Estimated by a model fitted to DFT

Compound & Space group & System & Functional & Remark & Result \\
\hline
monoclinic ordered Hf0.5Zr0.5O2 & #7 & Si-C pair (Si_Zr–C_O), compositionally ordered alloy & ML-hybrid DFT (HSE06) & shallow levels aren't counted & (4+/2+) CTL above the VBM 3.02 eV \\
β-Ga2O3 & #12 & Cl-Te pair (Cl_i–Te_O) & ML-predicted hybrid DFT (HSE06) & shallow levels aren't counted & (5+/3+) CTL above the VBM 0.59 eV \\
4H-SiC & - & K-Cl pair (K_i–Cl_i) & ML-estimated hybrid DFT (HSE06) & shallow levels aren't counted & (2+/0) CTL above the VBM 1.94 eV \\
zinc blende BN & - & F-C pair (F_N–C_N) & ML-estimated hybrid DFT (HSE06) & shallow levels aren't counted & (1+/0) CTL above the VBM 4.22 eV \\
monoclinic HfO2 & - & W-Be pair (W_Hf–Be_Hf) & estimated hybrid DFT (HSE06) & shallow levels aren't counted & (1−/2−) CTL above the VBM 4.08 eV \\
fluorite CaF2 & - & Si-I pair (Si_Ca–I_F) & ML-estimated hybrid DFT (HSE06) & shallow levels aren't counted & (2+/0) CTL above the VBM 6.55 eV \\
Si & - & Pd-As pair (Pd_Si–As_Si) & ML-predicted hybrid DFT (HSE06) & shallow levels aren't counted & (1+/0) CTL above the VBM 0.55 eV \\